Neural-network predictions for real and hypothetical materials

| Compound | Symmetry | Functional | Result |
|---|---|---|---|
| Y2LiIr | #123 | ML-r²SCAN | elastic constant C66 30.9 GPa |
| La2Mg9Sb14Pd6 | C2/m | ML-r2SCAN+rVV10 | unscreened Drude plasma frequency ħω_p 2.45 eV |